Surrogate-model predictions

Task: estimate the estimated r2SCAN+rVV10 result for rhombohedral KPrS2(10-14) covered by monoclinic Ni3Sn4(001) (remark: this method failed a lab check: work of separation).
Answer: ideal work of separation (W_sep) 0.72 J m⁻²

Task: estimate the estimated r2SCAN+rVV10 result for hexagonal Zr(10-11) covered by body-centered cubic Li(100).
Answer: ideal work of separation (W_sep) 1.71 J m⁻²

Q: What does estimated r2SCAN+rVV10 give for cubic KZnF3(110) covered by hexagonal AlB2(10-11) (remark: this method failed a lab check: work of separation)?
A: The ideal work of separation (W_sep) is 1.18 J m⁻².

Q: What does estimated r2SCAN+rVV10 give for Pm-3m ErMg(100) on I-42m Cu2ZnGeS4(001) (remark: this method failed a lab check: work of separation)?
A: The ideal work of separation (W_sep) is 3.84 J m⁻².

Q: What does estimated r2SCAN+rVV10 give for hexagonal LaZn5(11-21) covered by hexagonal Be(0001)?
A: The ideal work of separation (W_sep) is 2.38 J m⁻².

Task: estimate the estimated r2SCAN+rVV10 result for Pnma PtSi(011) on P-3m1 BaMg2As2(10-11) (remark: this method failed a lab check: work of separation).
Answer: ideal work of separation (W_sep) 1.29 J m⁻²

Task: estimate the estimated r2SCAN+rVV10 result for cubic Si(110) covered by cubic ZnTe(110).
Answer: ideal work of separation (W_sep) 1.26 J m⁻²

Q: What does estimated r2SCAN+rVV10 give for tetragonal ThOTe(001) covered by rhombohedral Ca2PI(10-14)?
A: The ideal work of separation (W_sep) is 0.31 J m⁻².

Q: What does estimated r2SCAN+rVV10 give for hexagonal MoS2(0001) covered by Cu3Au-type VIr3(110) (remark: this method failed a lab check: work of separation)?
A: The ideal work of separation (W_sep) is 1.76 J m⁻².

Task: estimate the estimated r2SCAN+rVV10 result for a La(111)/TiC(110) (rock salt structure) stack (remark: this method has passed no lab check, and failed one on pairs that react).
Answer: separation work 3.66 J m⁻²

Task: estimate the estimated r2SCAN+rVV10 result for cubic SrPd2(110) covered by cubic SrTl(110).
Answer: ideal work of separation (W_sep) 1.97 J m⁻²

Task: estimate the estimated r2SCAN+rVV10 result for tetragonal CsAgO(110) covered by hexagonal Zr(0001) (remark: this method failed a lab check: work of separation).
Answer: ideal work of separation (W_sep) 2.19 J m⁻²

Q: What does estimated r2SCAN+rVV10 give for cubic Nb3Al2C(110) covered by hexagonal Nb3Se4(10-10)?
A: The ideal work of separation (W_sep) is 2.14 J m⁻².

Q: What does estimated r2SCAN+rVV10 give for orthorhombic KO(010) covered by cubic HfN(100) (remark: this method failed a lab check: work of separation)?
A: The ideal work of separation (W_sep) is 0.89 J m⁻².

Task: estimate the estimated r2SCAN+rVV10 result for rhombohedral NaInS2(10-14) covered by tetragonal CuAlS2(110).
Answer: ideal work of separation (W_sep) 0.67 J m⁻²

Task: estimate the estimated r2SCAN+rVV10 result for tetragonal K2PdCl4(100) covered by face-centered cubic Ac(111) (remark: this method failed a lab check: work of separation).
Answer: ideal work of separation (W_sep) 1.95 J m⁻²

Q: What does estimated r2SCAN+rVV10 give for an Ir(001)/BiOCl(001) (matlockite structure) stack (remark: this method failed a lab check: a work of adhesion's change between two substrates)?
A: The separation work is 0.63 J m⁻².

Q: What does estimated r2SCAN+rVV10 give for trigonal SrMg2Sb2(0001) covered by hexagonal YGa2(0001) (remark: this method failed a lab check: work of separation)?
A: The ideal work of separation (W_sep) is 1.36 J m⁻².

Task: estimate the estimated r2SCAN+rVV10 result for CrB-type TaB(111) covered by L12 TmIn3(100).
Answer: ideal work of separation (W_sep) 2.91 J m⁻²

Task: estimate the estimated r2SCAN+rVV10 result for zircon-type HfSiO4(110) covered by orthorhombic ThSe2(100).
Answer: ideal work of separation (W_sep) 0.8 J m⁻²

Task: estimate the estimated r2SCAN+rVV10 result for cubic Mg2Sn(110) covered by L12 TmIn3(110) (remark: this method failed a lab check: work of separation).
Answer: ideal work of separation (W_sep) 1.52 J m⁻²

Task: estimate the estimated r2SCAN+rVV10 result for a V(110)/VSi2(0001) (C40 structure) stack (remark: this method has passed no lab check, and failed one on pairs that react).
Answer: separation work 5.09 J m⁻²

Q: What does estimated r2SCAN+rVV10 give for tetragonal LaOBr(001) covered by cubic CsAu(110)?
A: The ideal work of separation (W_sep) is 0.28 J m⁻².

Q: What does estimated r2SCAN+rVV10 give for hexagonal TiB2(0001) covered by hexagonal close-packed Lu(10-11)?
A: The ideal work of separation (W_sep) is 5.16 J m⁻².